Estimated by a model fitted to DFT

| compound | method | remark | result |
|---|---|---|---|
| I4/mmm In(110) on R-3c LaCuO3(01-12) | estimated r2SCAN+rVV10 | - | separation work 3.41 J/m² |
| Ti3SiC2(0001) covered by Cu(111) | estimated r2SCAN+rVV10 | - | separation work 4.22 J/m² |
| Sb2S3(100) covered by TiIr3(100) | estimated r2SCAN+rVV10 | this method failed a lab check: work of separation | separation work 2.64 J/m² |
| SrAgP(10-10) covered by LiGa(100) | estimated r2SCAN+rVV10 | this method failed a lab check: work of separation | separation work 0.98 J/m² |
| Fm-3m LuN(100) on F-43m GaN(100) | estimated r2SCAN+rVV10 | - | separation work 2.4 J/m² |
| P63/mmc Ti2InN(0001) on Pnnm Pd2B(110) | estimated r2SCAN+rVV10 | - | separation work 4.06 J/m² |
| BeSe(110) covered by Ni(110) | estimated r2SCAN+rVV10 | this method failed a lab check: work of separation | separation work 1.57 J/m² |
| Al(111) covered by β-Co(100) | estimated r2SCAN+rVV10 | - | separation work 4.28 J/m² |
| Ir2Si(010) covered by PaAs2(001) | estimated r2SCAN+rVV10 | - | separation work 2.4 J/m² |
| Fm-3m LaMg3(111) on Pm-3m Sc3InN(111) | estimated r2SCAN+rVV10 | - | separation work 2.11 J/m² |
| Ga3PO7(11-20) covered by NbP(101) | estimated r2SCAN+rVV10 | this method failed a lab check: work of separation | separation work 2.23 J/m² |
| Rh(111)/Na2O(111) (antifluorite structure) stack | estimated r2SCAN+rVV10 | this method failed a lab check: a work of adhesion's change between two substrates | ideal work of separation (W_sep) 0.62 J/m² |
| rhombohedral Al2O3(0001) covered by PdAs2(111) | estimated r2SCAN+rVV10 | this method failed a lab check: work of separation | separation work 0.89 J/m² |
| ScAl3(100) covered by Ti3InN(100) | estimated r2SCAN+rVV10 | - | separation work 3.76 J/m² |
| C2/m NbAs2(001) on Cmcm TiSi2(001) | estimated r2SCAN+rVV10 | - | separation work 2.73 J/m² |
| Ba3MgNb2O9(0001) covered by ZnSe(110) | estimated r2SCAN+rVV10 | - | separation work 0.52 J/m² |